Surrogate-model predictions

formula  functional  remark  result
P63/mcm Zr5Al3C(10-11) on R-3m RbDyS2(10-14)  estimated r2SCAN+rVV10  this method failed a lab check: work of separation  interface separation energy 1.6 J/m^2
Sb (0001) on a B-type pentoxide-structured Ta$_{2}$O$_{5}$ (111) substrate  estimated r2SCAN+rVV10  this method failed a lab check: a work of adhesion's change between two substrates  work of interfacial separation per unit area 0.3 J/m^2
CrB-type NiB (010) on top of orthorhombic PtGe$_{2}$ (110)  estimated r2SCAN+rVV10  -  interface separation energy 1.8 J/m^2
I4/mmm Pa(101) on Fm-3m KH(100)  estimated r2SCAN+rVV10  this method failed a lab check: work of separation  interface separation energy 0.9 J/m^2
fcc Pd (110) on top of C15 ZrW$_{2}$ (110)  estimated r2SCAN+rVV10  -  interface separation energy 6 J/m^2
P6222 NbGe2(0001) on Fm-3m Au(110)  estimated r2SCAN+rVV10  -  interface separation energy 2.6 J/m^2
Pnnm FeAs2(001) on P-3m1 MgO2H2(0001)  estimated r2SCAN+rVV10  -  interface separation energy 0.4 J/m^2
cubic LiBr (100) on top of trigonal La$_{2}$O$_{2}$S (01-11)  estimated r2SCAN+rVV10  -  interface separation energy 0.6 J/m^2